Machine-learning estimates, not calculations

β-Ga2O3 in C2/m, Cl_i interstitial beside Zr on the Ga site / ML-predicted HSE06 / pair binding energy at total charge +2: -0.18 eV
baddeleyite-type HfO2, Sn on Hf's site next to interstitial Mn / ML-predicted HSE06 (remark: shallow levels aren't counted) / transition level below conduction band (+1/0): 2.27 eV
SiC in P63mc, substitutional Bi on the Si sublattice diffusing with a Si vacancy in charge state 0, 4H / estimated r2SCAN / energy barrier for diffusion (excluding formation): 5.21 eV
bulk 2H-MoS2, As_Mo substitutional defect paired with a single Ni atom replacing Mo at nearest-neighbour distance / ML-estimated HSE06 / binding energy at E_F = the conduction band's bottom: -0.55 eV
corundum (Al2O3), nearest-neighbor pair of Zr substituting for Al and In replacing an Al atom / ML-predicted HSE06 (remark: shallow levels aren't counted) / ε(-2/-3) referenced to the valence band edge: 7.99 eV
tetragonal ZrO2, Be on interstitial sites carrying total charge +2 / ML-estimated HSE06 / hopping barrier for long-range diffusion: 1.18 eV
wurtzite GaN in P63mc, Cl occupying one N site in the first coordination shell of Ni at an interstitial site / ML-predicted HSE06 (remark: shallow levels aren't counted) / +2/0 thermodynamic level below the CBM: 0.27 eV
Hf0.5Zr0.5O2 in hafnia's polar orthorhombic form, with Hf and Zr in alternate (001) planes, C at a site normally held by Hf in the first coordination shell of substitutional P on the O site / ML-predicted HSE06 / binding energy of the complex formed via C_Hf(-4) + P_O(-1) → C_Hf–P_O(-5): 0.99 eV